Estimates, from a fitted model

Columns: ML-estimated mean atomic volume [Å³]; ML-estimated enthalpy of formation [eV/atom]; ML-estimated room-temperature thermal conductivity [W/(cm K)]; ML-estimated incompressibility [GPa]
BaCoPF: 18.68 -2.04 0.079 74
LiAl(CrO4)2 (P-1, #2): 12.25 -2.12 0.0351 52
Cs2ScSn4O10F: 15.69 -2.32 0.0188 99
EuIn1.99Ga0.01P2: 25.5 -0.79 0.0409 58
CaH4C4SO4: 10.73 -0.96 0.0185 29.9
HfMnCl6: 26.3 -1.90 0.0128 15.6
K2CaS2O8: 14.26 -2.30 0.0148 40.4
SrBiO2(NO3): 14.82 -1.45 0.0119 45.7
GdSe3Si2 (P6/mmm, #191): 24.1 -1.06 0.0202 48.3
YbTe3O3F15: 15.36 -2.35 0.0144 21.2
Ba8ScNi2S17: 25.7 -1.69 0.0086 43.4
Li6.25PS4O0.84Cl1.16: 16.87 -1.54 0.0140 34.4
Sr2HN: 19.74 -0.74 0.0272 48.5
K2WS4: 28.1 -1.05 0.0131 15.9
Co3Zr8N8: 12.29 -1.54 0.172 214
Ag2MgSiS4: 21.3 -0.81 0.0052 62